Estimates, from a fitted model

# ML-estimated Young modulus [GPa]; ML-estimated maximum zone-centre phonon frequency [cm⁻¹]
Ta₂InW: 223, 200
Rh₀.₉₉Ru₀.₀₁: 364, 240
Mn₂NiSi: 239, 340
Se₃H₂O₇ (C2/m, no. 12): 32.8, 1800
EuFe₂As₁.₁₇P₀.₈₃: 111, 350
Sr0.72Ca0.28Al2Ge2: 87, 350
AsFeSc₆Se₁₃: 66, 300
Ba₀.₉₂Ni₄Sb₁.₆Sn₁₀.₄ (Im3̄, no. 204): 103, 210
Co₃Pt₈: 234, 210
HHf₄CN₄: 343, 1100
YNb₂: 63, 230
YbEuYErSi₄O₁₄: 171, 1100
Ho₃TaS₇: 101, 410
Al₄.₅Bi₀.₅Ni₄Pt: 173, 410
Gd₀.₈Nd₀.₂: 51, 120
Lu0.1Sc0.9Al3 (Pm-3m): 160, 330
Y₂.₁₂Ge₁.₈₈Sn₀.₈₆: 117, 230
Ni₄Sb₃.₁Ge₈.₉: 124, 260
Cr₀.₄Ir₀.₆O₂: 268, 750
Ni₀.₉₄Cu₀.₀₆: 214, 300
Gd₅Mg₅Pt₁₂Fe₄Si₆: 159, 380
Zr₀.₈Cr₂.₂: 171, 330
Sc2V3C4N: 359, 840
Zr₂SbO: 140, 420